| crystal | symmetry | system | method | result |
|---|---|---|---|---|
| Ti2Ag5In | P4/mmm | (001) surface plane | ML-r2SCAN | r2SCAN E_ad(H2O) -0.34 eV |
| AgGe2 | Fm-3m | (111) surface plane | ML-RPBE | ΔE_H (RPBE) 0.29 eV |
| HfBeSi | P422 | (101) surface plane | ML-r2SCAN | adsorption energy E_ads of Cl at the r2SCAN level -2.51 eV |
| NpFe2 | Fd-3m | (311) surface | ML-RPBE | RPBE adsorption energy of OH -1.38 eV |